Surrogate-model predictions for materials that may not exist (not calculations):

ML-r2SCAN run on GaScMgS4 (space group Pnma), T/K = 300 finished: isotope-pure lattice thermal conductivity (LTC) = 4.5 W/mK
ML-r2SCAN run on BiYO3 (space group P4_2/nbc) finished: average LTC at 300 K excluding isotope scattering, from r2SCAN Boltzmann transport calculations = 5.1 W/mK
ML-r2SCAN run on TaSnScO6 (space group C2/m), T/K = 300 finished: isotope-pure lattice thermal conductivity (LTC) = 12.4 W/mK
ML-r2SCAN run on Ni5In2Sr8O16 (space group C2/c), T/K = 300 finished: isotope-pure lattice thermal conductivity (LTC) = 3.4 W/mK
ML-r2SCAN+rVV10 run on Fe2BaGeSe6 (space group P-1), T/K = 300 finished: isotope-pure lattice thermal conductivity (LTC) = 0.72 W/mK
ML-r2SCAN run on CrMnAuO4 (space group C222_1), T/K = 300 finished: isotope-pure lattice thermal conductivity (LTC) = 19.0 W/mK
ML-r2SCAN+rVV10 run on Sn2PtTl2Cs2Te9 (space group Pma2), temperature: 300 finished: average LTC at 300 K excluding isotope scattering, from r2SCAN Boltzmann transport calculations = 0.275 W/mK
ML-r2SCAN run on Hf3Al4O12 (space group P4/nbm), temperature: 300 finished: average LTC at 300 K excluding isotope scattering, from r2SCAN Boltzmann transport calculations = 7.3 W/mK
ML-r2SCAN+rVV10 run on InZn2AgSe4 (space group I-42m), T/K = 300 finished: isotope-pure lattice thermal conductivity (LTC) = 2.52 W/mK
ML-r2SCAN run on SnGeP4N8 (space group Pc), temperature: 300 finished: average LTC at 300 K excluding isotope scattering, from r2SCAN Boltzmann transport calculations = 7.9 W/mK
ML-r2SCAN run on NbFrOBr4 (space group C2), T/K = 300 finished: isotope-pure lattice thermal conductivity (LTC) = 0.87 W/mK
ML-r2SCAN run on Sr3Al2O6 (space group I4/mmm), at 300 K finished: isotope-pure lattice thermal conductivity (LTC) = 8.7 W/mK
ML-r2SCAN+rVV10 run on CdHgTe2 (space group P-4m2), temperature: 300 finished: average LTC at 300 K excluding isotope scattering, from r2SCAN Boltzmann transport calculations = 0.87 W/mK
ML-r2SCAN run on Ca7SiSe2O27 (space group P6_3/m), T/K = 300 finished: isotope-pure lattice thermal conductivity (LTC) = 1.22 W/mK
ML-r2SCAN run on Mo6Sn9Ca8Sr2O37 (space group R-3c) finished: average LTC at 300 K excluding isotope scattering, from r2SCAN Boltzmann transport calculations = 2.33 W/mK
ML-r2SCAN+rVV10 run on Ba3TaAs3O (space group Pnma) finished: average LTC at 300 K excluding isotope scattering, from r2SCAN Boltzmann transport calculations = 2.10 W/mK
ML-r2SCAN run on BiAg3Zn5SeS7 (space group P-1) finished: average LTC at 300 K excluding isotope scattering, from r2SCAN Boltzmann transport calculations = 0.88 W/mK
ML-r2SCAN+rVV10 run on La2MgO2Se2 (space group P-4m2) finished: average LTC at 300 K excluding isotope scattering, from r2SCAN Boltzmann transport calculations = 7.9 W/mK
ML-r2SCAN+U run on Cu2GeF8 (space group C2/m), T/K = 300 finished: isotope-pure lattice thermal conductivity (LTC) = 2.48 W/mK
ML-r2SCAN run on Sc2ON2H2 (space group P-3m1), at 300 K finished: isotope-pure lattice thermal conductivity (LTC) = 12.7 W/mK
ML-r2SCAN+U run on ScFeF6 (space group R-3), T/K = 300 finished: isotope-pure lattice thermal conductivity (LTC) = 4.5 W/mK
ML-r2SCAN run on Al2InZnSb3Te (space group Pm), temperature: 300 finished: average LTC at 300 K excluding isotope scattering, from r2SCAN Boltzmann transport calculations = 10.8 W/mK
ML-r2SCAN+D4 run on PaYTe4 (space group R-3m) finished: average LTC at 300 K excluding isotope scattering, from r2SCAN Boltzmann transport calculations = 3.8 W/mK
ML-r2SCAN+rVV10 run on Hg2SiSe4 (space group I-42m) finished: average LTC at 300 K excluding isotope scattering, from r2SCAN Boltzmann transport calculations = 0.65 W/mK